{"formula": "AuRh2", "sg": "P63/mmc", "xc": "ML-r2SCAN", "plasma energy ħω_p [eV]": 6.1}